ML estimates for real and hypothetical materials

ML-r²SCAN+rVV10 gives a (02-21)-oriented Tl(NO3)3·3H2O surface (R-3, No. 148) (from the bulk band edges) an electron affinity (EA) of 5.19 eV.
ML-r2SCAN predicts that a (100)-oriented Ca3ZnO4 surface (Pm-3m, No. 221) (from the bulk band edges) has an electron affinity (EA) of 1.47 eV.
ML-r²SCAN+U gives a (31-1)-oriented Sr2Mn2PdO8 surface (C2/m, No. 12) (from the bulk band edges) an electron affinity (EA) of 4.15 eV.
ML-HSE06 predicts that a (100)-oriented Cu2BeGeSe4 surface (I-4, No. 82) (from the bulk band edges) has an electron affinity (EA) of 4.51 eV.
ML-HSE06 gives a (120)-oriented carbon monoxide surface (Pca2_1, No. 29) (from the bulk band edges) an electron affinity (EA) of 3.34 eV.
ML-HSE06 gives a (10-1)-oriented LaBi2 surface (P2_1/c, No. 14) (from the bulk band edges) an electron affinity (EA) of 3.67 eV.
ML-HSE06 gives the (010) surface of Cs2BeI4 (P21/m) (from the bulk band edges) an electron affinity (EA) of 1.43 eV.
ML-HSE06 predicts that a (001)-oriented Sr2SiSe4 surface (P2_1/m, No. 11) (from the bulk band edges) has an electron affinity (EA) of 1.54 eV.
ML-HSE06 predicts that a (10-12)-oriented BScO3 surface (P6_3/mmc, No. 194) (from the bulk band edges) has an electron affinity (EA) of 2.59 eV.
ML-HSE06 gives a (001)-oriented RaMgH4 surface (Cmcm, No. 63) (from the bulk band edges) an electron affinity (EA) of 1.30 eV.
ML-r2SCAN predicts that a (10-1)-oriented Sr2BiTaO6 surface (P2_1/c, No. 14) (from the bulk band edges) has an electron affinity (EA) of 2.24 eV.
ML-r²SCAN+rVV10 gives the (010) surface of Rb2PdBi2 (Cmcm) (from the bulk band edges) an electron affinity (EA) of 2.01 eV.
ML-r²SCAN+rVV10 predicts that a (100)-oriented GdYS3 surface (Pnma, No. 62) (from the bulk band edges) has an electron affinity (EA) of 4.49 eV.
ML-HSE06 gives a (11-20)-oriented Ge3TeSe2 surface (P3m1, No. 156) (from the bulk band edges) an electron affinity (EA) of 4.04 eV.
ML-r2SCAN predicts that a (10-14)-oriented LAO surface (R-3c, No. 167) (from the bulk band edges) has an electron affinity (EA) of 2.44 eV.
ML-HSE06 predicts that a (110)-oriented ZnMnSiO4 surface (Cmcm, No. 63) (from the bulk band edges) has an electron affinity (EA) of 2.03 eV.
ML-r²SCAN+rVV10 predicts that a (100)-oriented BaGeSe2 surface (P2_1/c, No. 14) (from the bulk band edges) has an electron affinity (EA) of 3.41 eV.
ML-HSE06 predicts that a (0001)-oriented Ca5In2Se2S6 surface (P-3m1, No. 164) (from the bulk band edges) has an electron affinity (EA) of 3.84 eV.
ML-r2SCAN gives a (0001)-oriented ruthenium diphosphide surface (R32, No. 155) (from the bulk band edges) an electron affinity (EA) of 4.68 eV.
ML-HSE06 predicts that a (001)-oriented C4H14F2Sb2S10P2U2 surface (P-1, No. 2) (from the bulk band edges) has an electron affinity (EA) of 3.94 eV.
ML-r²SCAN+rVV10 predicts that a (110)-oriented Ca3TiS5 surface (I4/mcm, No. 140) (from the bulk band edges) has an electron affinity (EA) of 3.59 eV.
ML-HSE06 predicts that a (101)-oriented Sc2SeS2 surface (Immm, No. 71) (from the bulk band edges) has an electron affinity (EA) of 4.24 eV.
ML-HSE06 predicts that a (10-1)-oriented TeSO surface (P2_1/m, No. 11) (from the bulk band edges) has an electron affinity (EA) of 3.70 eV.
ML-HSE06 gives a (11-20)-oriented ordered ZnSe0.25S0.75 surface (R3m, No. 160) (from the bulk band edges) an electron affinity (EA) of 3.56 eV.
ML-HSE06 predicts that a (10-12)-oriented K2SeO3 surface (P-3m1, No. 164) (from the bulk band edges) has an electron affinity (EA) of 0.20 eV.
ML-r2SCAN predicts that the (001) surface of SnPdF6 (P-1) (from the bulk band edges) has an electron affinity (EA) of 6.72 eV.
ML-HSE06 predicts that a (110)-oriented scandium vanadate surface (I4_1/amd, No. 141) (from the bulk band edges) has an electron affinity (EA) of 4.91 eV.
ML-r2SCAN predicts that a (01-15)-oriented AuCrS2 surface (R-3m, No. 166) (from the bulk band edges) has an electron affinity (EA) of 4.39 eV.
ML-HSE06 predicts that a (11-2)-oriented AcCTe surface (C2/m, No. 12) (from the bulk band edges) has an electron affinity (EA) of 2.98 eV.
ML-HSE06 gives the (0001) surface of Sr3Ta2O8 (R-3m) (from the bulk band edges) an electron affinity (EA) of -0.77 eV.
ML-HSE06 predicts that the (102) surface of BaY2MgS5 (I4/mcm) (from the bulk band edges) has an electron affinity (EA) of 3.24 eV.
ML-HSE06 predicts that a (10-10)-oriented gallium iodate surface (P6_3, No. 173) (from the bulk band edges) has an electron affinity (EA) of 4.34 eV.